A fitted model's guesses for known or invented materials (not simulated directly).

We ran ML-r2SCAN on CaGe on AlGaN2(10-10) and found that its interfacial energy γ is 1.0 J m-2.
When orthorhombic Tb6Ni2Sc (Immm) is calculated with ML-r2SCAN, the bulk elastic modulus is 52 GPa.
When Si0.09375Ge0.90625/In0.25Al0.75P on GaAs(001) is calculated with ML-HSE06 with spin–orbit coupling (remark: this method failed a lab check), the conduction-band edge of In0.25Al0.75P above that of Si0.09375Ge0.90625 is -0.2 eV.
We ran ML-r2SCAN+rVV10 on the (11-20) face of rhombohedral EuTiCr3As5 (R3m) and found that its E_vac − EF is 4.4 eV.
We ran ML-r2SCAN on a neutral N vacancy defect (Va_{N}) in η-Zr3V3N (N-rich) and found that its formation energy E_f is 4.5 eV.
We ran ML-r2SCAN+rVV10 on monoclinic Na3CrF5 (Cm) and found that its electron effective mass m* is 1.4 m_e.
We ran ML-r2SCAN+rVV10 on orthorhombic SrBi2Ta2O9(100) on a hexagonal AlN(11-20) substrate (remark: this method failed a lab check) and found that its work of separation is 2.9 J m-2.
We ran ML-HSE06 on a H interstitial (H_{i}) in tetragonal NbO(PO4) (P4/n) (remark: further charges may be stable) and found that its (0/-1) charge transition level above the VBM is 4.3 eV.
We ran ML-r2SCAN and r2SCAN+rVV10 on MgGa2Hf2Se8 (P-3m1) and found that its electronic contribution to the dielectric constant is 7.8.
We ran ML-r2SCAN on tetragonal Nb3Cr2B5Se5 (I4/mmm) and found that its bare plasma frequency ωpl is 2.6 eV.
We ran ML-r2SCAN on rhombohedral Ac2H4Se (R-3m) and found that its low-frequency dielectric constant is 14.
When crystalline AlW/ZrO2, with 7 O/nm² at the interface is calculated with ML-r2SCAN (remark: a learned potential made the glass), the work of separation W_sep without relaxation is 3.1 J m-2.
When tetragonal LaGd2B2P (I4/mmm) is calculated with ML-r2SCAN, the bulk elastic modulus is 77 GPa.
We ran ML-r2SCAN with HSE06 band edges on YZn3 on AlGaN2(10-10) (remark: this method failed a lab check) and found that its φBn is 1.8 eV.
When the (001) face of tetragonal AgIn3P2Se2 (P-4m2) (from the bulk band edges) is calculated with ML-HSE06, the ionization potential (IP) is 5.6 eV.
When orthorhombic Al2Si2O7 (Imma) is calculated with ML-r2SCANh, the low-frequency dielectric constant is 8.